Please note that all values here are machine-learned estimates of the indicated method's results, not actual calculations or measurements. Some random noise has been added.

The entry for Au at an interstitial site in the first coordination shell of a single W interstitial in bulk hexagonal BN records the estimated HSE06 association energy (energy released on pairing, with all species neutral) as 3.1 eV.
For the 1NN complex of the Pd_Cd substitutional defect with the Sc_i defect in CdTe, estimated HSE06 gives the binding energy (energy released when two neutral defects form a neutral pair) as 2.0 eV.
At the estimated HSE06 level, the pair dissociation energy (energy needed to split the neutral pair into isolated neutral defects) for HfZrO4 (Pc) with the V_O defect sitting right next to Se at a site normally held by O is 1.0 eV.
Here the pair binding energy for the nearest-neighbour pair of substitutional As on the Mo site and Bi on the Te sublattice in monolayer MoTe2 (remark: all defects neutral) is given by estimated HSE06 as 0.5 eV.
Question: For an interstitial Ag atom with Te occupying one P site as its nearest neighbour in zinc-blende GaP, what is the pair binding strength (energy by which the neutral pair lies below its separate neutral constituents) in estimated HSE06? Answer: -0.02 eV.
For InGaZnO4 (P2/m) containing an interstitial Fe atom and As at a site normally held by O as nearest neighbours (remark: all defects neutral), the defect-pair binding energy expected from estimated HSE06 is 2.03 eV.
System: interstitial O with an extra Cu atom between lattice sites as its nearest neighbour in litharge-type SnO; functional: estimated HSE06; pair binding energy (neutral charge states, negative if unbound): about -0.2 eV.
The estimated HSE06 prediction for the binding energy (separated minus paired, all defects neutral) of interstitial Mn immediately neighbouring the S_O substitutional defect in Al2O3 (C2/m) is 0.44 eV.
Property: defect-defect binding energy; system: a single As atom replacing Se and Mg substituting for W side by side in monolayer WSe2 (remark: all defects neutral); estimated HSE06 value: 0.54 eV.
For reference, the estimated HSE06 defect-defect binding energy for one B atom in an interstitial position adjacent to F at a site normally held by O in MgO (remark: all defects neutral) is 1.2 eV.
At the estimated HSE06 level, the association energy (energy released on pairing, with all species neutral) for Te at a site normally held by O as a nearest neighbour of Si at a site normally held by O in monoclinic HfO2 is about 0.8 eV.
Density functional theory with estimated HSE06 puts the association energy (energy released on pairing, with all species neutral) for monoclinic ZrO2 with a single Cl interstitial sitting right next to the Fe_Zr substitutional defect at 2.0 eV.
